# Predictions of a model fitted to DFT for known or invented materials

Ca6SeTe5 (No. 12) by ML-HSE06 → estimated Eg 2.3 eV